Here we consider SiAg<sub>2</sub>S<sub>4</sub>Pb, which has an ML-estimated band gap energy of 2.27 electronvolts.
Here we consider Br<sub>4</sub>SO, which has an ML-estimated melting temperature T_m of 259 kelvins.